Estimates, from a fitted model

For each compound: ML-estimated formation energy [eV/at.]; ML-estimated melting temperature [K]
TlInCu: 0.01, 590
Rh5N: 0.11, 1600
Cs$_{6}$Na$_{2}$Gd$_{2}$Cu$_{3}$O$_{10}$: -1.9, 1200
LaCl$_{3}$O$_{9}$ (P2$_{1}$/c, no. 14): -0.78, 590
K2RuF6: -2.6, 880
Pb$_{0.87}$Cd$_{0.13}$Te: -0.36, 1100
Mn2Al3I4Cl9: -1.4, 530
tellurium(II) chloride (C2/m, no. 12): -0.51, 500
Ta$_{5}$Sn$_{3}$: -0.16, 2100
Ba$_{2}$CoCuS$_{4}$: -1.4, 1400
Te3Cr4: -0.27, 1300
bismuth selenide chloride: -0.67, 800
H$_{2}$SeO$_{3}$: -0.9, 430
MgAl$_{2}$Te$_{4}$: -0.75, 1200
TiGa: -0.48, 1700
Br$_{3}$N: 0.20, 250
Pd$_{2.98}$Au$_{0.02}$Pb: -0.31, 1400
CaP$_{6}$: -0.40, 1000
Sr$_{2}$Tl$_{4}$GeSe$_{10}$: -0.73, 870
LiAl$_{3}$: -0.12, 950
EuBrF: -3.3, 1300
Zn$_{3}$AlH$_{6}$: -0.04, 590
AlRbBr$_{4}$: -1.7, 560
beryllium arsenide: -0.28, 1800